Crystal  Functional  Work per unit area to rigidly separate the interface [J/m^2]
monolayer PdSe2 on Ir(100)  ML-r2SCAN+rVV10  3.4
cobalt disilicide (110)/platinum ditelluride monolayer contact  ML-r2SCAN+rVV10  1.2
Cu3Au(111)/MoSSe monolayer (Se side down) contact  ML-r2SCAN+rVV10  0.7
arsenic(01-12)/tin monoxide monolayer contact  ML-r2SCAN+rVV10  0.3
tantalum nitride (110)/WSi2N4 monolayer contact  ML-r2SCAN+rVV10  1.1
tungsten(100)/palladium disulfide monolayer contact  ML-r2SCAN+rVV10  6.2
molybdenum disilicide (110)/antimonene monolayer contact  ML-r2SCAN+rVV10  1.4
indium(001)/hafnium diselenide monolayer contact  ML-r2SCAN+rVV10  0.4
nickel monoaluminide (110)/h-BN monolayer contact  ML-r2SCAN+rVV10  0.3
bismuth(01-12)/bismuth telluride monolayer contact  ML-r2SCAN+rVV10  0.3
rhodium(111)/germanium monosulfide monolayer contact  ML-r2SCAN+rVV10  2.5
monolayer MoS2 on Ti3C2Cl2  ML-r2SCAN+rVV10  0.3